Surrogate-model predictions

{"compound": "P-43m Cu3TaTe4(110) on Pnma LaYO3(100)", "method": "estimated r2SCAN+rVV10", "work of separation [J/m²]": 0.9}
{"compound": "RbI(100)/hexagonal BN(0001) interface", "method": "estimated r2SCAN+rVV10", "work of separation [J/m²]": 0.23}
{"compound": "Ca-terminated CaTiO3(010) (orthorhombic perovskite type)–AgMg(110) interface", "method": "estimated r2SCAN+rVV10", "remark": "this method failed a lab check: a work of adhesion's change between two substrates", "work of separation [J/m²]": 0.95}
{"compound": "fcc Co(110)/Ni2Ge(100) interface", "method": "estimated r2SCAN+rVV10", "work of separation [J/m²]": 3.44}